Estimates, from a fitted model

For each compound: ML-estimated melting point [K]; ML-estimated microhardness [GPa]; ML-estimated Debye temperature [K]; ML-estimated formation energy [eV per atom]
FBr 250, 0.75, 144, -0.58
Cs4Mn3Se2Cl24 499, 0.88, 145, -1.2
Na3BiSe3 966, 0.93, 190, -0.9
EuBr3 [P2_1/c] 863, 0.88, 148, -2.0
Tl2ReI6 [Pc] 706, 0.67, 93.1, -0.37
Cd5Fe3 983, 2.78, 239, 0.12
Mn1.72Ni2.28 1487, 3.66, 407, -0.16
SrSb2Sn 999, 1.94, 192, -0.56
Li2CeAs2 1468, 3.74, 305, -1.1
LiInFeSeTe2 1005, 1.71, 184, -0.59
Ta2Au 2286, 4.93, 264, -0.10
K2Na5Nd2InS8 1240, 1.68, 259, -1.6
AlBr7S 357, 0.71, 119, -0.62
Ru3Rh7 2101, 1.79, 505, 0.00
Tl3SbBr6 590, 0.360, 112, -0.8
Na4MgV2Si5O18 1213, 6.7, 532, -2.8